Neural-network predictions for known or invented materials (not first-principles results)

Compound	Symmetry	Theory	Remark	Highest phonon wavenumber at q = 0 (without LO–TO splitting) [cm-1]
Zr2GeO6	P-31m	ML-B3LYP	without LO-TO splitting	715
BiS$_2$	Pnma, orthorhombic	ML-r2SCAN+rVV10	without LO-TO splitting	443
CuCrGeSe$_3$	Cmcm, orthorhombic	ML-r2SCAN	without LO-TO splitting	263
LiZrIrGe	F-43m, cubic	ML-r2SCAN	without LO-TO splitting	366
K$_2$NaScBi$_2$	Ibam, orthorhombic	ML-r2SCAN+rVV10	without LO-TO splitting	232
ZnTaAsO$_6$	P-31c, trigonal	ML-r2SCAN	without LO-TO splitting	773
Y$_4$PSeS$_2$	P2/m, monoclinic	ML-r2SCAN	without LO-TO splitting	308
Y3Fe2Ga3O12	Ia-3d	ML-r2SCAN+U	without LO-TO splitting	733